Surrogate-model predictions

film of Cmcm TaB(010) on F-43m GaN(110) by surrogate r2SCAN+rVV10 (remark: this method failed a lab check: work of separation) → work of separation 4.11 J/m²